Compound	Theory	Shortest interatomic distance across the interface [Å]
tantalum hemicarbide (10-10) grown on tetragonal barium titanate (100)	ML-r2SCAN+rVV10	2.0
platinum(II) sulfide (112) grown on Ba2ZrO4(110)	ML-r2SCAN+rVV10	2.0